Estimated by a model fitted to DFT

* I4/mmm TaNi$_2$ (001) on a P6$_3$/mmc magnesium (10$\bar{1}$1) substrate: ML-r2SCAN+rVV10 ideal work of separation (W$_{sep}$) 3.4 J/m2
* I4/mmm MoSi2(110) on P6/mmm NbAu2(11-20): ML-r2SCAN+rVV10 ideal work of separation (W$_{sep}$) 3.6 J/m2
* Fm-3m CeO2(111) on Fm-3m Mg2Si(111): ML-r2SCAN+rVV10 ideal work of separation (W$_{sep}$) 1.2 J/m2
* C2/m Ni$_3$Sn$_4$ (20$\bar{1}$) on an Immm Nb$_3$B$_4$ (001) substrate: ML-r2SCAN+rVV10 ideal work of separation (W$_{sep}$) 3.6 J/m2
* Fm$\bar{3}$m manganese selenide (100) on an I4/mmm strontium orthotitanate (001) substrate: ML-r2SCAN+rVV10 ideal work of separation (W$_{sep}$) 1.3 J/m2
* lanthanum (001) on a lithium carbonate (001) (zabuyelite structure) substrate: ML-r2SCAN+rVV10 (remark: this method failed a lab check: a work of adhesion's change between two substrates) separation work 0.4 J/m2
* F-43m InP(110) on F-43m AlSb(100): ML-r2SCAN+rVV10 ideal work of separation (W$_{sep}$) 1.2 J/m2
* P2$_1$2$_1$2$_1$ ZnO$_2$H$_2$ (001) on an Aea2 Si$_2$CN$_4$ (100) substrate: ML-r2SCAN+rVV10 ideal work of separation (W$_{sep}$) 1.5 J/m2
* Pm$\bar{3}$m MgPd (111) on a Cmcm nickel monoboride (110) substrate: ML-r2SCAN+rVV10 ideal work of separation (W$_{sep}$) 3.4 J/m2
* P$\bar{3}$m1 titanium ditelluride (0001) on a Fm$\bar{3}$m cobalt (111) substrate: ML-r2SCAN+rVV10 ideal work of separation (W$_{sep}$) 1.3 J/m2
* P-31m Ta2N(10-10) on Fm-3m VH2(110): ML-r2SCAN+rVV10 ideal work of separation (W$_{sep}$) 3.8 J/m2
* P6$_3$/mmc zirconium (10$\bar{1}$1) on a P4mm lead titanate (210) substrate: ML-r2SCAN+rVV10 (remark: this method failed a lab check: work of separation) ideal work of separation (W$_{sep}$) 3.3 J/m2
* Fm$\bar{3}$m lanthanum (110) on a P4/nmm TaMoN (001) substrate: ML-r2SCAN+rVV10 ideal work of separation (W$_{sep}$) 2 J/m2
* Pm-3m Ni3Si(111) on P3112 V6C5(0001): ML-r2SCAN+rVV10 ideal work of separation (W$_{sep}$) 5.1 J/m2
* Im-3m Fe(100) on P-3m1 CaMg2Bi2(10-11): ML-r2SCAN+rVV10 (remark: this method failed a lab check: work of separation) ideal work of separation (W$_{sep}$) 1.6 J/m2
* I4$_1$/amd tin (100) on a Cmcm Hf$_3$AlN (001) substrate: ML-r2SCAN+rVV10 ideal work of separation (W$_{sep}$) 2.4 J/m2
* I4/mmm Na$_2$HgO$_2$ (001) on a P4$_2$/mnm zinc fluoride (101) substrate: ML-r2SCAN+rVV10 ideal work of separation (W$_{sep}$) 0.4 J/m2
* Fm$\bar{3}$m titanium nitride (100) on a R$\bar{3}$m strontium orthovanadate (0001) substrate: ML-r2SCAN+rVV10 (remark: this method failed a lab check: work of separation) ideal work of separation (W$_{sep}$) 0.8 J/m2
* lanthanum (001) on a scandium disilicate (110) (thortveitite structure) substrate: ML-r2SCAN+rVV10 (remark: this method failed a lab check: a work of adhesion's change between two substrates) separation work 1 J/m2
* R32 nickel subsulfide (10$\bar{1}$1) on a Pm$\bar{3}$m Sc$_3$InN (100) substrate: ML-r2SCAN+rVV10 ideal work of separation (W$_{sep}$) 2.5 J/m2
* Fm$\bar{3}$m nickel (100) on a Cmcm indium vanadate (011) substrate: ML-r2SCAN+rVV10 (remark: this method failed a lab check: work of separation) ideal work of separation (W$_{sep}$) 1.8 J/m2
* Pm$\bar{3}$n tungsten (111) on an I4/mmm TaNi$_2$ (110) substrate: ML-r2SCAN+rVV10 ideal work of separation (W$_{sep}$) 5.2 J/m2
* Fm$\bar{3}$m titanium nitride (100) on a F$\bar{4}$3m ScNiBi (100) substrate: ML-r2SCAN+rVV10 (remark: this method failed a lab check: work of separation) ideal work of separation (W$_{sep}$) 1.7 J/m2
* P6$_3$/mmc hafnium (0001) on a R$\bar{3}$m Pt$_3$Te$_4$ (0001) substrate: ML-r2SCAN+rVV10 ideal work of separation (W$_{sep}$) 2.2 J/m2
* Fm$\bar{3}$m indium monotelluride (110) on a Fm$\bar{3}$m cobalt (100) substrate: ML-r2SCAN+rVV10 ideal work of separation (W$_{sep}$) 2.1 J/m2
* P6$_3$/mmc nickel antimonide (10$\bar{1}$0) on a Fd$\bar{3}$m HfW$_2$ (110) substrate: ML-r2SCAN+rVV10 ideal work of separation (W$_{sep}$) 3.9 J/m2
* P4/mmm MnIr(101) on Fm-3m Th(100): ML-r2SCAN+rVV10 ideal work of separation (W$_{sep}$) 3.3 J/m2
* P6$_3$/mcm Hf$_5$Si$_3$ (10$\bar{1}$0) on a P6$_3$/mmc Ti$_2$InN (0001) substrate: ML-r2SCAN+rVV10 ideal work of separation (W$_{sep}$) 4.5 J/m2
* R$\bar{3}$m PdCoO$_2$ (0001) on a P$\bar{3}$m1 BaMg$_2$P$_2$ (0001) substrate: ML-r2SCAN+rVV10 (remark: this method failed a lab check: work of separation) ideal work of separation (W$_{sep}$) 2.9 J/m2
* Fm-3m Ir(110) on Fm-3m Rb2Se(110): ML-r2SCAN+rVV10 (remark: this method failed a lab check: work of separation) ideal work of separation (W$_{sep}$) 1.4 J/m2
* Fm$\bar{3}$m protactinium nitride (100) on an I4$_1$/amd molybdenum monoboride (001) substrate: ML-r2SCAN+rVV10 ideal work of separation (W$_{sep}$) 3 J/m2
* I4/mcm Fe2B(001) on P63/mmc Re(0001): ML-r2SCAN+rVV10 ideal work of separation (W$_{sep}$) 5.2 J/m2